Properties predicted by machine learning for materials that may not exist (not first-principles results):

Crystal, Symmetry, Functional, Remark, Result
F-43m SiGe(110) on R-3m Al4C3(0001), -, ML-r²SCAN+rVV10 with HSE06 band edges, -, valence offset (film less substrate) 0.69 eV
amorphous B49Si39Al12 oxide, -, ML-r²SCAN+rVV10, a learned potential made the glass, density 2.06 g/cm³
AgGa2, "P-3m1, #164", ML-DFT-HSE06, -, predicted band gap 0.00 eV
Bi4IrPt4Se9, "Pmn2_1, #31", ML-DFT-r2SCAN, -, resistivity at 300 K 96 μΩ cm